Estimates from a network trained on simulations for materials that may not exist:

Crystal & Theory & Remark & Effective work function [eV] \\
\hline
ScY/a-SiO$_{2}$ & ML-DFT (r2SCAN) & a learned potential made the glass; this method failed a lab check & 3.2 \\
BaZr/a-ZrO$_{2}$ & ML-DFT (r2SCAN) & a learned potential made the glass; this method failed a lab check & 3.6 \\
W$_{3}$Sr/a-HfO$_{2}$ & ML-DFT (r2SCAN) & a learned potential made the glass; this method failed a lab check & 3.3 \\
crystalline AgPt/a-Al$_{2}$O$_{3}$ & ML-DFT (r2SCAN) & a learned potential made the glass; this method failed a lab check & 5.0 \\
GaIr on amorphous Al2O3 & ML-DFT (r2SCAN) & a learned potential made the glass; this method failed a lab check & 4.3 \\
crystalline MoPd/a-HfO$_{2}$ & ML-DFT (r2SCAN) & a learned potential made the glass; this method failed a lab check & 4.4 \\
Bi$_{3}$Cd/a-HfO$_{2}$ & ML-DFT (r2SCAN) & a learned potential made the glass; this method failed a lab check & 4.2 \\
crystalline IrMo on amorphous ZrO2 with 7 O/nm² between them & ML-DFT (r2SCAN) & a learned potential made the glass; this method failed a lab check & 5.1 \\
IrLu/a-HfO$_{2}$, interfacial oxygen 2 nm⁻² & ML-DFT (r2SCAN) & a learned potential made the glass; this method failed a lab check & 3.7 \\
Ta3Fe on amorphous HfO2 & ML-DFT (r2SCAN) & a learned potential made the glass; this method failed a lab check & 3.7 \\
Ta$_{3}$Hf/a-Al$_{2}$O$_{3}$ & ML-DFT (r2SCAN) & a learned potential made the glass; this method failed a lab check & 3.7 \\
crystalline trinickel aluminide/a-HfSiO$_{4}$, interfacial oxygen 4.5 nm⁻² & ML-DFT (r2SCAN) & a learned potential made the glass; this method failed a lab check & 5.2 \\